Approximate values from a learned model for materials that may not exist (not simulated directly).

Q: What does ML-r2SCAN with HSE06 band edges give for Al on Ti's site in TiO2 in C2/m (remark: further charges may be stable)?
A: The acceptor ionization energy (−/0) is 1.20 eV.

Q: What does ML-HSE06 hybrid DFT give for B substituting for Ge (BGe) in tetragonal GeO2 (germanium oxide) in P42/mnm (remark: further charges may be stable)?
A: The acceptor ionization energy (−/0) is 0.64 eV.

Task: estimate the ML-r2SCAN with HSE06 band edges result for Sn on As's site in AlAsO4 in I41md (remark: further charges may be stable).
Answer: acceptor ionization energy (−/0) 0.73 eV

Q: What does ML-r2SCAN with HSE06 band edges give for the vanadium self-interstitial in monoclinic LaScV2S4O16 in P21/c (remark: further charges may be stable)?
A: The acceptor ionization energy (−/0) is 3.12 eV.

Q: What does ML-r2SCAN with HSE06 band edges give for N on O's site in LiO2 in Pa-3 (remark: further charges may be stable)?
A: The acceptor ionization energy (−/0) is 2.76 eV.

Task: estimate the ML-DD-RSH-CAM result for a Ge vacancy (VGe) in rhombohedral Ru4GeSi3 in R3 (remark: further charges may be stable).
Answer: acceptor ionization energy (−/0) 0.08 eV

Task: estimate the ML-r2SCAN with HSE06 band edges result for an O vacancy (VO) in monoclinic Lu6Si4O17 in P2/c (remark: further charges may be stable).
Answer: acceptor ionization energy (−/0) 6.21 eV

Task: estimate the ML-HSE06 hybrid DFT result for Si substituting for S (SiS) in tetragonal Cd5OS4 in I-4m2 (remark: further charges may be stable).
Answer: acceptor ionization energy (−/0) 1.67 eV

Task: estimate the ML-r2SCAN with HSE06 band edges result for Fe on Be's site in MgBeSe2 in I-42d (remark: further charges may be stable).
Answer: acceptor ionization energy (−/0) 3.19 eV

Task: estimate the ML-r2SCAN with HSE06 band edges result for N substituting for F (NF) in orthorhombic CsBF4 (cesium fluoroborate) in Pnma (remark: further charges may be stable).
Answer: acceptor ionization energy (−/0) 5.50 eV

Q: What does ML-HSE06 hybrid DFT give for antisite Sr on the Sc sublattice (SrSc) in triclinic SrSc2(SO3)4 in P-1 (remark: further charges may be stable)?
A: The acceptor ionization energy (−/0) is 0.71 eV.

Q: What does ML-r2SCAN with HSE06 band edges give for Ga substituting for Sn (GaSn) in orthorhombic SnO2 (stannic oxide) in Pbcn (remark: further charges may be stable)?
A: The acceptor ionization energy (−/0) is 1.35 eV.